# Learned estimates of DFT results for possibly hypothetical materials

compound, symmetry, case, method, remark, result
SrCu2O2(100) with a Mo(110) overlayer, -, -, ML-r2SCAN+rVV10 with HSE06 band edges, this method failed a lab check, Schottky barrier Φ_n 1.36 eV
Ba3K2O4, "R-3m, no. 166", -, ML-r2SCAN+rVV10, -, bulk modulus B_0 47.6 GPa
MgI2(0001) grown on BaGeN2(110) [I-42d], -, -, ML-r2SCAN+rVV10 with HSE06 band edges, -, valence band lineup (MgI2 measured from BaGeN2) -2.29 eV
YRhGa3Ge, I4/mmm, -, "ML-r2SCAN, from the Fermi surface", -, mean intraband plasma frequency 4.19 eV
"junction between GaAs0.125P0.4375Sb0.4375 and Ga0.6875In0.3125As, (110) orientation, at the in-plane lattice constant of GaAs", -, -, ML-HSE06+SOC, this method failed a lab check, conduction band lineup (In0.3125Ga0.6875As measured from GaAs0.125P0.4375Sb0.4375) -0.44 eV
CsCa2USe5, Immm, -, ML-r2SCAN+rVV10, -, effective mass (holes) 2.68 m0
AgBa2As3, "Fmmm, no. 69", -, ML-DFT-r2SCAN, -, plasma energy 2.33 eV
Hf2Sc6Mg3Te16, "C2/m, no. 12", -, ML-DFT-HSE06, -, predicted band-gap energy 0.90 eV
Co(0001) coating on CaF2(110), -, -, ML-r2SCAN+rVV10 with HSE06 band edges, -, Schottky barrier Φ_n 4.28 eV
a-Co53Zr35Nb12 (at.%), -, -, ML-DFT-r2SCAN, a learned potential made the glass; the modulus is about 15% above a fully relaxed glass's, tensile modulus 105 GPa
Ga5C3N, "P63mc, no. 186", "point defect Sn_Ga, Δμ at the growth limit of lowest defect ΔH_f", ML-r2SCAN with HSE06 band edges, further charges may be stable, E_form (E_F at midgap) 0.99 eV
H3BO3, P-31m, -, ML-GW (G0W0 from r2SCAN), -, predicted band-gap energy 10.53 eV
a-Al0.52Si0.44Y0.04O1.43N0.19, -, -, ML-DFT-r2SCAN, a learned potential made the glass, predicted bandgap with tail states 3.76 eV
In(101) coating on BaSO4(001), -, -, ML-r2SCAN+rVV10, this method failed a lab check, ideal work of separation (W_sep) 0.31 J/m2
NbLi5O5, "P4/mmm, no. 123", -, ML-DFT-r2SCAN, -, high-frequency relative permittivity 3.34
Al4Hg(131) slab, "Cmcm, no. 63", -, ML-DFT-r2SCAN, -, ΔE_H* (r2SCAN) 0.02 eV